Compound; Symmetry; Case; Theory; WF [eV]
(001) Os₄Ta₃Li surface; I4/mmm, #139; -; ML-r²SCAN; 3.67
(0001) In₂Ge₂Te₅ surface; R-3m, #166; -; ML-r2SCAN+rVV10; 5.07
TeGdGe; P4/nmm; (111) surface; ML-r²SCAN; 4.01
(100) Cr₄Pt₅ surface; I4/mmm, #139; -; ML-r²SCAN; 4.42
(001) NiSc₆YGe₂C₂ surface; P2₁/m, #11; -; ML-r²SCAN; 2.75
(001) SbB surface; I4₁/amd, #141; -; ML-r²SCAN; 4.53
(100) InCa₂Si₂ surface; P4/mbm, #127; -; ML-r²SCAN; 3.36
(21-30) Pb₃Nb₅Si surface; P6₃/mcm, #193; -; ML-r²SCAN; 4.31
(113) Al₈PdSc₂ surface; P4/mmm, #123; -; ML-LDA; 4.55
(10-11) Sn₆Cu₇ surface; R32, #155; -; ML-r²SCAN; 4.42
(0001) InB surface; R-3m, #166; -; ML-r2SCAN+D4; 4.00
(20-21) AlAuSc surface; P-62m, #189; -; ML-r²SCAN; 3.97
(11-1) Nb₂S₃ surface; C2, #5; -; ML-LDA; 4.87
(111) Ga₉Ir₂Y₃ surface; Cmmm, #65; -; ML-r²SCAN; 3.85
(231) Hf₄N surface; I4/m, #87; -; ML-r²SCAN; 3.80
MoCr2Mg8; C2/m; (113) surface; ML-r²SCAN; 3.81
(332) Mg₃Zr₅ surface; I4/mcm, #140; -; ML-r²SCAN; 3.71
(311) PtIr₂Er surface; P4/mmm, #123; -; ML-GGA-PBEsol; 4.20
Ta5LuCrC5; Cmmm; (100) surface; ML-r²SCAN; 3.98
(021) Au₂K₃Si₅ surface; Ibam, #72; -; ML-r²SCAN; 3.10
(021) InNi₂Tm₂ surface; Cmmm, #65; -; ML-r²SCAN; 3.54
(111) Pt₃Ge₂ surface; Pnma, #62; -; ML-r²SCAN; 4.91
Hf3O2; R-3c; (11-23) surface; ML-r²SCAN; 3.61
(0001) GaRh₃ surface; P6₃/mmc, #194; -; ML-r²SCAN; 4.88
(010) PtBiCa₂O₆ surface; P2₁/c, #14; -; ML-r²SCAN; 5.21
(001) Ni₅Ge₂B surface; I4/mcm, #140; -; ML-r²SCAN; 4.73
(01-15) Al₃Y₄ surface; R-3m, #166; -; ML-r2SCAN+D4; 3.30
(114) SnNi₄Mn₃ surface; C2/m, #12; -; ML-r²SCAN; 4.53
(111) Pt₃Ni surface; Pm-3m, #221; -; ML-r²SCAN; 5.35
FeIrSi; Pnma; (100) surface; ML-r²SCAN; 4.33
SrZn3Mo5Rh2W3; P6/mmm; (10-12) surface; ML-r²SCAN; 3.92
(001) Zn₂Ti₄O surface; C2/m, #12; -; ML-r²SCAN; 4.00